# Learned estimates of DFT results for known or invented materials

B6H3Li2N3O7(010) surface in P21 / ML-r²SCAN+rVV10 / occupied surface-state energy relative to the VBM 0.51 eV
Sc(SeO3)Br in Pnma, (111) surface / ML-DFT (r2SCAN) / occupied surface-state energy relative to the VBM 0.6 eV
SrEr2O4 in Pnma, (001) surface / ML-DFT (r2SCAN) / occupied surface-state energy relative to the VBM 0.26 eV
BeB2O4(001) surface in Cmc21 / ML-r²SCAN+U / occupied surface-state energy relative to the VBM 0.51 eV